- Ag1 O4 Rb2 (space group C2/m): ML-r²SCAN predicted minimum direct band gap 0.74 eV
- Ag1 As5 Rb2 Si4 Te2 (space group Cmc2$_{1}$): ML-LDA predicted minimum direct band gap 0.83 eV
- Cl5 Cs3 Hg1 (space group I4/mcm): ML-r2SCAN+rVV10 predicted minimum direct band gap 3.23 eV
- Cl2 La2 Mo1 O7 Ti1 (space group P4$_{2}$/m): ML-HSE06 predicted minimum direct band gap 3.98 eV
- Ba2 Np2 O7 (space group P2$_{1}$/m): ML-r²SCAN predicted minimum direct band gap 0.95 eV
- Ce1 Na2 O6 Te1 (space group P1): ML-HSE06 predicted minimum direct band gap 3.66 eV
- As2 Hg1 O6 (space group P$\bar{3}$1m): ML-HSE06 predicted minimum direct band gap 3.22 eV
- Cl11 Cs1 Nb4 (space group Pmma): ML-r²SCAN predicted minimum direct band gap 0.59 eV
- La2 Mg2 Nb3 O8 (space group Pnnm): ML-r²SCAN predicted minimum direct band gap 1.13 eV
- Mn1 Ni2 O6 Sb1 (space group Cm): ML-GW (G0W0 from r2SCAN) predicted minimum direct band gap 1.80 eV
- Li2 O8 Pd3 Rb2 Ru1 (space group P$\bar{1}$): ML-r²SCAN predicted minimum direct band gap 0.55 eV
- ThCrP4O14 (space group Aea2): ML-HSE06 predicted minimum direct band gap 4.01 eV
- NaAm(CO3)2 (space group C2/c): ML-HSE06 predicted minimum direct band gap 3.35 eV
- K8Ti4Pb3Cl26 (space group C2): ML-r2SCAN+U+rVV10 predicted minimum direct band gap 1.23 eV
- Ba1 O12 Pt3 Sn4 (space group Im$\bar{3}$): ML-HSE06 predicted minimum direct band gap 1.58 eV
- Br14 C24 F12 In2 N4 O8 (space group P$\bar{1}$): ML-HSE06 predicted minimum direct band gap 3.58 eV
- Co1 Fe1 Li4 S4 (space group I222): ML-r²SCAN predicted minimum direct band gap 0.68 eV
- ThMoO4 (space group C2/m): ML-HSE06 predicted minimum direct band gap 1.58 eV
- Cd3 Mg2 O15 S3 Se2 (space group R$\bar{3}$): ML-r²SCAN predicted minimum direct band gap 4.23 eV
- Hf1 Mn1 O6 Sc2 (space group Ibca): ML-r2SCAN+U predicted minimum direct band gap 3.38 eV
- Ge1 Li1 N1 Ni2 O3 (space group Pmn2$_{1}$): ML-HSE06 predicted minimum direct band gap 3.19 eV
- F1 H5 In3 O8 Tl1 (space group Pmn2$_{1}$): ML-HSE06+D3 predicted minimum direct band gap 2.81 eV
- Cl2 H10 I4 S22 (space group P$\bar{1}$): ML-HSE06 predicted minimum direct band gap 2.96 eV
- Ba1 Cl1 Cu1 O2 (space group Cmcm): ML-r²SCAN predicted minimum direct band gap 1.24 eV
- K1 Na1 O10 Pt1 Si4 (space group F222): ML-r2SCAN+U predicted minimum direct band gap 3.21 eV
- Be(SCN)2 (space group C2/c): ML-HSE06 predicted minimum direct band gap 4.05 eV
- As10H10O4NiS4 (space group C2/c): ML-HSE06 predicted minimum direct band gap 2.48 eV
- K1 P1 S4 Te1 (space group P2$_{1}$): ML-HSE06 predicted minimum direct band gap 2.67 eV
- C$_{18}$H$_{28}$P$_{2}$O$_{2}$ (space group P$\bar{1}$): ML-r2SCAN+rVV10 predicted minimum direct band gap 3.84 eV
- Pb2PaVO6 (space group P21/c): ML-r²SCAN predicted minimum direct band gap 0.88 eV
- Cu1 Ni1 O6 Sn2 (space group C2): ML-r2SCAN+U predicted minimum direct band gap 1.33 eV
- Ga2 N5 P1 Zn2 (space group Cm): ML-HSE06 predicted minimum direct band gap 3.57 eV